Surrogate-model predictions

## P63/mmc Ru(0001) on P21/m Pt6Si5(001)
ML-predicted r²SCAN+rVV10 results
separation work: 4.5 J/m²